Approximate values: calculated results with some random noise added.

The approximate r2SCAN data give the metastable transition level above valence band (-2/-3) for a defect pair of silicon on the yttrium site and interstitial oxygen in cubic yttria (Ia-3) as 4.09 eV.
Checked the approximate r2SCAN vacancy formation energy for diffusion of the Cu_Rh-V_Rh complex in rhodium metal (Rh) and got 1.90 eV.
Evaluating the segregation energy (from the interior of Si) for the Si0.5Ge0.5/Si(111) heterostructure with an interfacial Ge or Si atom replaced by Te (1.95×10¹⁴ atoms/cm²) (remark: the alloy is an ordered stand-in) with approximate r2SCAN gives -0.04 eV.
For a Ni(111) contact to 1L-PtSe2, we find the approximate r²SCAN+rVV10 unrelaxed work of separation to be about 2.1 J/m².
Approximate r²SCAN+rVV10 work of separation for Pt(100) (Fm-3m) on a Nb2Se9(001) (P-1) substrate (remark: this method failed a lab check: work of separation): 1.90 J/m².
Approximate r2SCAN | a defect pair of carbon on the oxygen site and germanium on the gallium site in beta-gallium(III) oxide (C2/m) | lowest energy found relative to the nearest pair (charge -1, 4.41 Å apart) | 1.05 eV
As for AlSb/Al0.125Ga0.875As0.1875Sb0.8125 on AlSb(001), the hole barrier from the first layer into the second with approximate HSE06+SOC comes out at about -0.43 eV.
The approximate PBE0 functional places the transition level above valence band (+1/0) for a defect pair of fluorine on the oxygen site and gallium on the zirconium site in monoclinic zirconium dioxide (P21/c) at 1.09 eV.
For a system consisting of a defect pair of nitrogen on the oxygen site and strontium on the zirconium site in monoclinic zirconium dioxide (remark: N_O–Sr_Zr(0) has rearranged away from the named sites; the host may rearrange around N_O–Sr_Zr(0)), the approximate r2SCAN transition level above valence band (+2/0) is 0.86 eV.
Evaluating the migration barrier (along [0 1 0]) for diffusion of the N_O-V_O complex in monoclinic hafnia (singly negative) with approximate HSE06 gives about 3.35 eV.
